Rh2Ge contact to N-terminated diamond(001) by ML-r2SCAN → interfacial energy γ 4.0 J/m^2
amorphous silicon aluminum zirconium oxynitride (Si0.48Al0.29Zr0.23O0.966N0.592) by ML-r2SCAN+rVV10 (remark: a learned potential made the glass) → formation energy per atom (E_form) -2.4 eV/atom